Approximate values from a learned model for real and hypothetical materials.

| compound | space group | theory | remark | result |
|---|---|---|---|---|
| rhombohedral Al$_{3}$Pd$_{7}$Ti$_{6}$V$_{4}$ | R3m | ML-r2SCAN | - | bulk modulus 150 GPa |
| melt-quenched amorphous B$_{2}$O$_{3}$-SiO$_{2}$-Al$_{2}$O$_{3}$ (molar ratio 48.8:40:11.2) | - | ML-r²SCAN+rVV10 | a learned potential made the glass | density 2.05 g/cm³ |